Machine-learning estimates, not calculations

Fm-3m TiC(100) on Fm-3m PbS(111) / ML-predicted r²SCAN+rVV10 (remark: this method failed a lab check: work of separation) / work of separation: 0.6 J/m²
perovskite Ti3AlC(110) grown on fcc Ag(100) / ML-predicted r²SCAN+rVV10 / work of separation: 3.1 J/m²
Fe(110) coating on layered boron nitride-type BN(0001) / ML-predicted r²SCAN+rVV10 (remark: this method failed its lab check) / work of separation: 0.8 J/m²
rutile IrO2(110) grown on cubic Rb2SnCl6(100) / ML-predicted r²SCAN+rVV10 (remark: this method failed a lab check: work of separation) / work of separation: 0.6 J/m²
Sn(100) coating on SnO2(100) / ML-predicted r²SCAN+rVV10 (remark: this method failed a lab check: a work of adhesion's change between two substrates) / work of separation: 0.9 J/m²
F-43m CdS(110) on P4/nmm AgLaOS(102) / ML-predicted r²SCAN+rVV10 / work of separation: 0.7 J/m²
hexagonal NbB2(11-20) grown on tetragonal SnO(001) / ML-predicted r²SCAN+rVV10 (remark: this method failed a lab check: work of separation) / work of separation: 1 J/m²
C15 NdPt2(110) grown on tetragonal YSi2(001) / ML-predicted r²SCAN+rVV10 / work of separation: 3.4 J/m²
cubic Mo3Ge(100) grown on cubic Ag2O(100) / ML-predicted r²SCAN+rVV10 (remark: this method failed a lab check: work of separation) / work of separation: 3.9 J/m²
Cmcm InI(001) on R-3m YOF(0001) / ML-predicted r²SCAN+rVV10 / work of separation: 0.3 J/m²
cubic AuZn(111) grown on orthorhombic SnS(100) / ML-predicted r²SCAN+rVV10 (remark: this method failed a lab check: work of separation) / work of separation: 0.8 J/m²
I41/amd Mo2N(001) on P-3m1 SrMg2As2(10-11) / ML-predicted r²SCAN+rVV10 (remark: this method failed a lab check: work of separation) / work of separation: 1.3 J/m²
cubic SrTl(110) grown on matlockite-type PbBrF(001) / ML-predicted r²SCAN+rVV10 (remark: this method failed a lab check: work of separation) / work of separation: 0.7 J/m²
Pb(001) on InTaO4(−111) (wolframite structure) / ML-predicted r²SCAN+rVV10 (remark: this method failed a lab check: a work of adhesion's change between two substrates) / work of separation: 0.5 J/m²
tetragonal Ba2OTe(001) grown on monoclinic HfO2(10-1) / ML-predicted r²SCAN+rVV10 / work of separation: 0.8 J/m²
rhombohedral Ga3PO7(11-20) grown on hexagonal BeO(11-20) / ML-predicted r²SCAN+rVV10 / work of separation: 1.7 J/m²
Ca(001) coating on GaN(11−20) / ML-predicted r²SCAN+rVV10 (remark: this method failed its lab check) / work of separation: 2 J/m²
L12 VRh3(100) grown on CsCl-type PrCd(100) / ML-predicted r²SCAN+rVV10 / work of separation: 4.1 J/m²
marcasite-type CuSe2(010) grown on fcc Pt(111) / ML-predicted r²SCAN+rVV10 / work of separation: 1.9 J/m²
trigonal PtSe2(0001) grown on hexagonal Pt2Si3(0001) / ML-predicted r²SCAN+rVV10 / work of separation: 1.3 J/m²
B2 HoRh(100) grown on anti-ThCr2Si2-type La2BiO2(103) / ML-predicted r²SCAN+rVV10 / work of separation: 2.3 J/m²
tetragonal Ta3B2(111) grown on hexagonal BeO(10-10) / ML-predicted r²SCAN+rVV10 (remark: this method failed a lab check: work of separation) / work of separation: 2.3 J/m²
La(111) on MoB2(10−14) (rhombohedral MoB2 structure) / ML-predicted r²SCAN+rVV10 (remark: this method has passed no lab check, and failed one on pairs that react) / work of separation: 3.2 J/m²
orthorhombic IrSi(101) grown on zinc-blende ZnTe(110) / ML-predicted r²SCAN+rVV10 (remark: this method failed a lab check: work of separation) / work of separation: 1.1 J/m²
tetragonal MgF2(110) grown on rhombohedral MgCO3(10-14) / ML-predicted r²SCAN+rVV10 / work of separation: 0.5 J/m²
hexagonal Sr(0001) grown on cubic ZnS(110) / ML-predicted r²SCAN+rVV10 (remark: this method failed a lab check: work of separation) / work of separation: 1.1 J/m²
TiN(001) coating on La2O3(0001) / ML-predicted r²SCAN+rVV10 (remark: this method failed a lab check: a work of adhesion's change between two substrates) / work of separation: 1 J/m²
monoclinic TaSb2(20-1) grown on orthorhombic BaPd(010) / ML-predicted r²SCAN+rVV10 / work of separation: 1.3 J/m²
fcc Cu(110) grown on rhombohedral RbLaSe2(11-20) / ML-predicted r²SCAN+rVV10 (remark: this method failed a lab check: work of separation) / work of separation: 1 J/m²
orthorhombic PtGe2(010) grown on pyrite-type PdAs2(100) / ML-predicted r²SCAN+rVV10 / work of separation: 1.9 J/m²
α-Pt2Si(100) grown on trigonal MgI2(01-11) / ML-predicted r²SCAN+rVV10 (remark: this method failed a lab check: work of separation) / work of separation: 0.7 J/m²
cubic CoSi2(110) grown on tetragonal Cr5B3(101) / ML-predicted r²SCAN+rVV10 / work of separation: 4.5 J/m²